Values estimated by a neural network for real and hypothetical materials

According to ML-r2SCAN+rVV10 with HSE06 band edges, the P-4m2 Si3Ge(110) [diamond structure (100)]/C2/m Y2Si2O7(110) heterointerface has a valence-band offset (Si3Ge minus Y2Si2O7) of 4.37 eV.
At the ML-r2SCAN+rVV10 with HSE06 band edges level, F-43m GaN(110) on Pm-3m CsHgF3(100) shows a valence-band offset (GaN minus CsHgF3) of 1.07 eV.
According to ML-r2SCAN+rVV10 with HSE06 band edges, the R-3m Sb2Te3(0001)/P-3m1 Pr2O3(01-11) heterointerface (remark: 4f levels left out) has a valence-band offset (Sb2Te3 minus Pr2O3) of 1.56 eV.
At the ML-r2SCAN+rVV10 with HSE06 band edges level, the P-4m2 InGaSb2(100) [zincblende (110)]/Pnma PbCl2(001) heterointerface, fit 3 shows a valence-band offset (InGaSb2 minus PbCl2) of 3.15 eV.
According to ML-r2SCAN+rVV10 with HSE06 band edges, the I-42d CuGaS2(103)/P-3m1 BaMg2Bi2(0001) heterointerface, fit 2 has a valence-band offset (CuGaS2 minus BaMg2Bi2) of -1.16 eV.
At the ML-r2SCAN+rVV10 with HSE06 band edges level, P-1 Fe3Al2Si3(001) on R-3m SrCN2(01-12), fit 2 shows a valence-band offset (Fe3Al2Si3 minus SrCN2) of 2.48 eV.
At the ML-r2SCAN+rVV10 with HSE06 band edges level, the I-4 Cu2ZnSnS4(100)/Fm-3m LiCl(100) heterointerface shows a valence-band offset (Cu2ZnSnS4 minus LiCl) of 1.41 eV.
At the ML-r2SCAN+rVV10 with HSE06 band edges level, the P3221 SiO2(10-10)/I-42d CuAlSe2(110) heterointerface shows a valence-band offset (SiO2 minus CuAlSe2) of -3.47 eV.
At the ML-r2SCAN+rVV10 with HSE06 band edges level, the C2/c Nb2O5(001)/I-42d MgSiAs2(001) heterointerface shows a valence-band offset (Nb2O5 minus MgSiAs2) of -3.19 eV.
According to ML-r2SCAN+rVV10 with HSE06 band edges, I-42d CuGaS2(110) on Fm-3m ScN(100) has a valence-band offset (CuGaS2 minus ScN) of -0.13 eV.
At the ML-r2SCAN+rVV10 with HSE06 band edges level, R-3c Al2O3(01-12) on P3121 Te(10-10) shows a valence-band offset (Al2O3 minus Te) of -3.31 eV.
At the ML-r2SCAN+rVV10 with HSE06 band edges level, the Fm-3m LiF(100)/P63/mmc TlInS2(10-10) heterointerface shows a valence-band offset (LiF minus TlInS2) of -4.41 eV.
According to ML-r2SCAN+rVV10 with HSE06 band edges, the Fddd Sc2S3(001)/Fd-3m Bi2Sn2O7(110) heterointerface has a valence-band offset (Sc2S3 minus Bi2Sn2O7) of 1.59 eV.
At the ML-r2SCAN+rVV10 with HSE06 band edges level, the Pmc21 AlInN2(100) [wurtzite (11-20)]/Fd-3m ZnGa2O4(100) heterointerface shows a valence-band offset (AlInN2 minus ZnGa2O4) of 1.86 eV.
According to ML-r2SCAN+rVV10 with HSE06 band edges, the P3121 Se(10-10)/F-43m BP(110) heterointerface has a valence-band offset (Se minus BP) of 0.33 eV.
According to ML-r2SCAN+rVV10 with HSE06 band edges, the F-43m AlAs(110)/Pnma Ca2GeO4(100) heterointerface has a valence-band offset (AlAs minus Ca2GeO4) of 2.27 eV.